Estimates, from a fitted model

For each compound: ML-estimated band gap [electron volts]; ML-estimated characteristic Debye temperature [K]; ML-estimated highest optical phonon frequency [meV]
KErS4: 2.52 273 55.3
Sb3Pb4S8Cl: 1.49 188 39.4
K4Fe2Se11: 1.29 164 36.4
Ba2AgGaS4: 2.71 238 45.1
AlZnSbO: 0.94 276 76.0
In2Se2.62Te0.38: 1.56 166 29.2
Rb2TaAg2S4: 2.77 163 51.2
As2Si0.96Pd0.04: 0.98 287 53.6
BaLi2SnS1.6Te2.4: 1.58 198 49.2
Pb0.63Ge0.37Se: 0.51 173 19.6
Ni0.96Fe0.04O: 3.69 589 56.8
Pt2Ba2Se6: 0.99 169 28.6
PdAs2O4: 1.90 241 96.9
Cs0.2Rb0.8SnI3: 1.56 114 14.2
SnH3I: 4.10 123 235
Sr1.8Ba0.2Nb2O7: 3.87 421 108
CsAg2Bi0.99Sb0.01S3: 1.66 151 41.2
Ba2.85Sr0.15In2O6: 2.93 300 75.2
Hg0.53Sr0.47S: 2.18 199 38.0
Cd3Bi2(OCl4)2: 3.50 177 60.4
BaBi2O4 (Pnma): 3.01 192 78.8
CsYbCdS3: 2.74 187 40.7
MgSn2S5: 2.02 282 46.3
KMn3AlSe8: 1.46 198 43.3
TlGaAs4P2Se12: 1.80 168 54.8
TiSn1.8Ir0.2O4 (P42/mbc): 1.50 295 92.1
Ce2SiO4S: 2.84 398 102
CsNa2H4I3O2: 4.60 149 280
Ba2ScIO3: 4.41 258 77.3
Sr0.9Ca0.1O: 5.64 434 46.5
ErAg0.97Li0.03Se2: 1.83 201 26.0
Mg0.019Si0.4Ge0.6C1.017: 2.66 806 110